Estimates from a network trained on simulations for real and hypothetical materials:

compound & functional & result \\
\hline
P-3m1 MgAl$_{2}$C$_{2}$(0001)/Pm-3m SrTiO$_{3}$(100) & ML-r²SCAN+rVV10 with HSE06 band edges & valence band discontinuity ΔE$_{v}$ (positive if higher in MgAl$_{2}$C$_{2}$) 2.8 eV \\
I-42d CuPN$_{2}$(100)/P2$_{1}$/c CaTiSiO$_{5}$(100) & ML-r²SCAN+rVV10 with HSE06 band edges & valence band discontinuity ΔE$_{v}$ (positive if higher in CuPN$_{2}$) 2.6 eV \\
Fd-3m MgAl$_{2}$O$_{4}$(100)/F-43m ScPdSb(110), coincidence cell 2 & ML-r²SCAN+rVV10 with HSE06 band edges & valence band discontinuity ΔE$_{v}$ (positive if higher in MgAl$_{2}$O$_{4}$) -4.9 eV \\
Cmce BaB$_{2}$Se$_{6}$(001)/Fm-3m KH(100), coincidence cell 3 & ML-r²SCAN+rVV10 with HSE06 band edges & valence band discontinuity ΔE$_{v}$ (positive if higher in BaB$_{2}$Se$_{6}$) -1.2 eV \\
P-3m1 SrMg$_{2}$Bi$_{2}$(10-11)/Fm-3m BaO(100) & ML-r²SCAN+rVV10 with HSE06 band edges & valence band discontinuity ΔE$_{v}$ (positive if higher in SrMg$_{2}$Bi$_{2}$) 2.9 eV \\
Fm-3m LiF(100)/Pbca HfO$_{2}$(011) & ML-r²SCAN+rVV10 with HSE06 band edges & valence band discontinuity ΔE$_{v}$ (positive if higher in LiF) -3.0 eV \\
P4mm PbTiO$_{3}$(100)/Ia-3 Y$_{2}$O$_{3}$(110), coincidence cell 2 & ML-r²SCAN+rVV10 with HSE06 band edges & valence band discontinuity ΔE$_{v}$ (positive if higher in PbTiO$_{3}$) 1.2 eV \\
Fd-3m La$_{2}$Hf$_{2}$O$_{7}$(110)/I4$_{1}$/amd HfSiO$_{4}$(101) & ML-r²SCAN+rVV10 with HSE06 band edges & valence band discontinuity ΔE$_{v}$ (positive if higher in La$_{2}$Hf$_{2}$O$_{7}$) 0.1 eV \\
Pbcn MgNb2O6(010) on Pa-3 SrN2O6(100) & ML-r²SCAN+rVV10 with HSE06 band edges & valence band discontinuity ΔE$_{v}$ (positive if higher in MgNb$_{2}$O$_{6}$) 0.7 eV \\
P6$_{3}$/mmc Li$_{3}$P(0001)/Immm Rb$_{2}$PtS$_{2}$(011) & ML-r²SCAN+rVV10 with HSE06 band edges & valence band discontinuity ΔE$_{v}$ (positive if higher in Li$_{3}$P) 1.0 eV \\
P6$_{3}$/mmc InSe(0001)/F-43m ZnSe(111)A & ML-r²SCAN+rVV10 with HSE06 band edges & valence band discontinuity ΔE$_{v}$ (positive if higher in InSe) -0.7 eV \\
Pbcm TlF(100)/F-43m InP(110) & ML-r²SCAN+rVV10 with HSE06 band edges & valence band discontinuity ΔE$_{v}$ (positive if higher in TlF) -1.1 eV \\